{"compound": "monolayer Bi₂Te₃ on a CuZn(110) electrode", "method": "ML-r²SCAN+rVV10 with HSE06 band edges", "remark": "this method failed a lab check", "Schottky barrier to the conduction band [eV]": -0.78}
{"compound": "Er₂Fe₂In", "space_group": "Cmmm, no. 65", "method": "ML-r²SCAN", "remark": "4f levels left out", "predicted energy gap [eV]": 0.00}
{"compound": "amorphous Se56Y44 oxynitride with 15% N", "method": "ML-HSE06", "remark": "a learned potential made the glass", "predicted E_gap (incl. tail states) [eV]": 3.92}
{"compound": "Ba₃P₂", "space_group": "Ia3̄, no. 206", "method": "ML-HSE06", "electronic part of the relative permittivity (ε_el)": 5.85}
{"compound": "Cr₃PdPt₁₂", "space_group": "P4/mmm, no. 123", "method": "ML-PBEsol + spin-orbit coupling", "resistivity ρ at 300 K [μΩ-cm]": 31.9}
{"compound": "YCuPO", "space_group": "P4/nmm, no. 129", "method": "ML-r²SCAN", "bulk modulus [GPa]": 99}
{"compound": "glassy Fe₅₃Ta₂₄B₁₂N₁₁", "method": "ML-r²SCAN", "remark": "a learned potential made the glass; the modulus is about 15% above a fully relaxed glass's", "elastic modulus [GPa]": 172}
{"compound": "Fd-3m TiW(100) [bcc (100)] on R-3m MgCN2(01-12)", "method": "ML-r²SCAN+rVV10 with HSE06 band edges", "remark": "this method failed a lab check", "Schottky barrier to the conduction band [eV]": 1.61}
{"compound": "hexagonal LaCu₂(101̄1) covered by tetragonal TaO₂(100)", "method": "ML-r²SCAN+rVV10", "remark": "this method failed a lab check", "work of separation [J/m2]": 1.73}
{"compound": "ZrB₁₂/BAs(110) stack", "method": "ML-r²SCAN", "energy per unit interface area [J/m2]": 1.78}
{"compound": "ScPd on AlGaAs2(001)", "method": "ML-r²SCAN with HSE06 band edges", "remark": "this method failed a lab check", "Schottky barrier to the conduction band [eV]": 0.65}
{"compound": "amorphous MgZrO₃/GaAs", "method": "ML-r²SCAN with hybrid band edges", "remark": "a learned potential made the glass; this method failed a lab check", "conduction-edge offset (MgZrO₃ minus GaAs) [eV]": 1.89}
{"compound": "Ca₂InSbO₆", "space_group": "R3, no. 146", "system": "(022̄1) face", "method": "ML-r²SCAN", "E_vac − E_VBM [eV]": 5.22}
{"compound": "I₅BiH₂", "space_group": "I4̄3m, no. 217", "method": "ML-HSE06", "predicted energy gap [eV]": 2.55}
{"compound": "glassy TeO₂-ZrO₂-Al₂O₃ (36.5 mol% ZrO₂ and 10.5 mol% Al₂O₃, balance TeO₂)", "method": "ML-r²SCAN+rVV10", "remark": "a learned potential made the glass", "ΔE_form [eV atom⁻¹]": -2.30}
{"compound": "GaAs/Zn₀.₃₇₅Cd₀.₅Mg₀.₁₂₅Se heterojunction grown on InP(001)", "method": "ML-HSE06 + spin-orbit coupling", "remark": "this method failed a lab check", "valence-band edge of GaAs above that of Zn₀.₃₇₅Cd₀.₅Mg₀.₁₂₅Se [eV]": 1.07}